Estimated by a model fitted to DFT

{"compound": "hexagonal Be(0001) on a hexagonal Nb3Se4(10-10) substrate", "method": "ML-r²SCAN+rVV10", "ideal work of separation (W_sep) [J m-2]": 1.51}